CsHg2AlTe4 (P3121) | ML-r2SCAN meta-GGA | energy of formation -0.58 eV per atom
C11H9FN2O3 (P312) | ML-HSE06 hybrid DFT | estimated band gap 3.81 eV
HRuF6 (R-3) | ML-r2SCAN meta-GGA | mean electron mass 24.9 electron masses
AgIn3Sb2Te2 (P-4m2), interstitial Cu | an ML model of the study of a defect (r²SCAN+rVV10, against HSE06's band edges) (remark: further charges may be stable) | defect's formation energy in mid-gap, under the growth that favours it 0.90 eV
rhombohedral Al3CoTi4(11-20) surface (#166) | ML-r2SCAN meta-GGA | work function 4.38 eV
hexagonal HgPd (#194) | ML-r²SCAN, quasi-harmonic to first order | mean linear thermal expansion at 300 K by r2SCAN 19.7 10⁻⁶/K
Pm-3m HoRh(110)/Pca21 ZrO2(100) | ML-r²SCAN+rVV10 (remark: this method failed a lab check) | work of separation 2.15 J/m²
In(101) on Ta2Si(112) (CuAl2 structure) | ML-r²SCAN+rVV10 (remark: this method failed a lab check) | work of separation 2.37 J/m²
monoclinic CdAuLiBaS4 (#5) | ML-r²SCAN+rVV10 | hole mass 1.14 m_e
HoNi4P2 (P42/mnm) | ML-r2SCAN meta-GGA (remark: 4f levels left out) | estimated band gap 0.00 eV
a-Sc0.9In0.1O1.5/WS2 monolayer heterojunction | ML-r²SCAN with hybrid band edges (remark: a learned potential made the glass; this method failed a lab check) | electron barrier 2.11 eV
trigonal Zr2Re4Si7OsW3(0001) surface (#164) | ML-r2SCAN meta-GGA | surface energy 2.28 J/m²